Estimates, from a fitted model

Columns: ML-estimated formation enthalpy [eV atom⁻¹]; ML-estimated average volume per atom [Å³]; ML-estimated Young's modulus [GPa]; ML-estimated thermal conductivity [W/(m K)]
Ba-Mg compound BaMg, -0.09 41.3 24.6 16.4
Cs3Sb0.3Bi1.7Cl9 (P321), -1.6 33.6 18.1 0.288
TaAg5S2O9, -1.2 14.21 43.9 0.57
H5BrO2, -0.9 11.32 21.1 1.68
Na3TeNO3, -1.3 15.11 47.0 1.51
Sm(LiO)3, -2.7 10.69 155 2.96
DyOF, -4.2 13.18 188 5.1
Co0.25Zn0.75S0.89, -0.9 19.36 82 4.38